Estimates from a network trained on simulations for materials that may not exist

| Compound | Space group | Functional | Result |
|---|---|---|---|
| C12H14O16Zn3 (zinc citrate dihydrate) | P-1, No. 2 | ML-r²SCAN and r²SCAN+rVV10 | electronic permittivity 2.5 |
| SrCdB2O5 | C2/c, No. 15 | ML-hybrid DFT (HSE06) | electronic permittivity 2.9 |
| NdTa7O19 (neodymium heptatantalate) | Pa-3, No. 205 | ML-DFT (r2SCAN) | electronic permittivity 4.8 |
| K7O2Cl3 | I4/mmm | ML-hybrid DFT (HSE06) | electronic permittivity 2.4 |
| CuAl3S2Se2 | P-4m2, No. 115 | ML-DFT (r2SCAN) | electronic permittivity 5.8 |
| Ag6UO6 | R-3m, No. 166 | ML-hybrid DFT (HSE06) | electronic permittivity 5.1 |
| SrV2O4 | P2_1/m, No. 11 | ML-r²SCAN+U and HSE06 | electronic permittivity 4.2 |
| LiCu3ZrSe4 | R32 | ML-DFT (r2SCAN) | electronic permittivity by r2SCAN 7.1 |
| NiSeO4·H2O | C2/c, No. 15 | ML-hybrid DFT (HSE06) | electronic permittivity 2.9 |
| MgHF | Pmn21 | ML-hybrid DFT (HSE06) | electronic permittivity 2.5 |
| BaCd3Ti4O12 | I4mm | ML-r²SCANh | electronic permittivity 5.4 |
| BaSi2S5 | Fd-3m, No. 227 | ML-hybrid DFT (HSE06) | electronic permittivity 4.2 |